Machine-learning estimates, not calculations

Crystal & Theory & Ideal work of separation [J/m²] \\
\hline
rhombohedral praseodymium aluminate (10-14) on orthorhombic germanium selenide (001) & ML-r2SCAN+rVV10 & 0.51 \\
Cmcm SrSn(001) on Pm-3m TbZn(100) & ML-r2SCAN+rVV10 & 1.69 \\